Estimated by a model fitted to DFT

Calculations on tetragonal Cu2WS4(001) on cubic GaSb(100) with ML-estimated r2SCAN+rVV10 yield a work of separation per unit area of 0.28 J/m2.
With ML-estimated r2SCAN+rVV10, we obtain for CsCl-type YbIn(110) on TaN(10-11) (P-6m2) a work of separation per unit area of 2.87 J/m2.
With ML-estimated r2SCAN+rVV10, we obtain for orthorhombic IrGe(101) on L21 Co2FeAl(111) a work of separation per unit area of 3.82 J/m2.
With ML-estimated r2SCAN+rVV10, we obtain for tetragonal Sr2Nb5O9(001) on orthorhombic LaRh(001) a work of separation per unit area of 2 J/m2.